Crystal & Symmetry & System & Functional & Remark & Result \\
\hline
triclinic Dy$_2$HfO$_5$ & P-1 & - & ML-r²SCAN & - & incompressibility 156 GPa \\
monoclinic Ca$_2$ZnSb$_2$ & C2/m & - & ML-r²SCAN+rVV10 & - & ħω_p 0.51 eV \\
Ta$_2$Ni deposited on AlP(001) & - & - & ML-r²SCAN & - & areal energy density of the interface 0.78 J m-2 \\
ZrNi deposited on GaN(0001) & - & - & ML-r²SCAN with HSE06 band edges & this method failed a lab check & barrier height Φ$_{Bn}$ 0.68 eV \\
cubic ZnSc$_2$O$_4$ & Fd-3m & F$_{\mathrm{O}}$ & ML-HSE & further charges may be stable & (+1/0) CTL above the VBM 4.88 eV \\
tetragonal Zr$_2$TiAu & P4mm & - & ML-r²SCAN & - & incompressibility 118 GPa \\
GaGeSi2N5 & P21/c & at 300 K & ML-r²SCAN & - & κ$_{lat}$ without phonon-isotope scattering 50 W m⁻¹ K⁻¹ \\
amorphous Si36Ge15S25Se24 & - & - & ML-r²SCAN & a learned potential made the glass & static dielectric constant 8.9 \\
crystalline NbVC$_2$ on a-Al$_2$O$_3$ & - & - & ML-r²SCAN & a learned potential made the glass; this method failed a lab check & metal gate effective work function 4.21 eV \\
hexagonal LiCu$_3$AlSbO$_6$ & P-6c2 & V$_{\mathrm{Li}}$ & ML-r²SCAN with HSE06 band edges & further charges may be stable & (+1/0) CTL above the VBM 0.01 eV \\
monoclinic CuIr$_2$Cl & P2$_1$/c & - & ML-r²SCAN+rVV10 & - & E$_{form}$ -0.08 eV per atom \\
Cu(111) on LaOBr(001) (matlockite structure) & - & - & ML-r²SCAN+rVV10 with HSE06 band edges & - & barrier height Φ$_{Bn}$ 1.54 eV \\
Y(0001)–1L-ZrSe$_2$ interface & - & - & ML-r²SCAN+rVV10 with HSE06 band edges & this method failed a lab check & barrier height Φ$_{Bn}$ 0.27 eV \\
glassy Ga$_2$O$_3$-MgO (46 mol% Ga$_2$O$_3$, balance MgO) & - & - & ML-r²SCAN with HSE06's shift & a learned potential made the glass; this method failed a lab check & estimated optical band gap (Tauc) 3.52 eV \\
AgTiMoO6 & Pnma & - & ML-r²SCAN & - & m$_h$* 3.7 m_0 \\
interface of CdSSe (Se content 75%) with In$_{0.3125}$Al$_{0.25}$Ga$_{0.4375}$As$_{0.8125}$Sb$_{0.1875}$, pseudomorphic on InP(110) & - & - & ML-HSE06 + spin-orbit coupling & this method failed a lab check & valence band discontinuity ΔE$_v$ (positive if higher in CdS$_{0.25}$Se$_{0.75}$) -0.98 eV \\
amorphous Si0.8Al0.2O1.9 on 3C-SiC & - & - & ML-r²SCAN with hybrid band edges & a learned potential made the glass; this method failed a lab check & CBO (Si$_{0.8}$Al$_{0.2}$O$_{1.9}$ relative to 3C-SiC) 3.54 eV \\
monoclinic MoO$_2$(100)/MgAl$_2$C$_2$(0001) stack & - & - & ML-r²SCAN+rVV10 & this method failed a lab check & ideal work of separation 1.55 J m-2 \\
rhombohedral SrZr$_4$(PO$_4$)$_6$ & R-3 & Li$_{\mathrm{Sr}}$ & ML-DD-RSH-CAM & further charges may be stable & (0/-1) CTL above the VBM 2.41 eV \\
La(111) in contact with ε-TaN-structured TaN(10−11) & - & - & ML-r²SCAN+rVV10 & this method failed a lab check & ideal work of separation 2.98 J m-2 \\
hexagonal Ga(IO$_3$)$_3$ & P6$_3$ & F$_{\mathrm{O}}$ & ML-HSE & further charges may be stable & (0/-1) CTL above the VBM 3.17 eV \\
LaInO$_3$(110) on trigonal La$_2$O$_3$(0001) & - & - & ML-r²SCAN+rVV10 with HSE06 band edges & - & valence band discontinuity ΔE$_v$ (positive if higher in LaInO$_3$) -0.15 eV \\
tetragonal Sc$_2$Co$_2$Pd & P4/mbm & - & ML-r²SCAN & - & incompressibility 116 GPa \\
TiB(210)/BAs(110) Schottky contact, fit 2 & - & - & ML-r²SCAN+rVV10 with HSE06 band edges & this method failed a lab check & barrier height Φ$_{Bn}$ 1.19 eV \\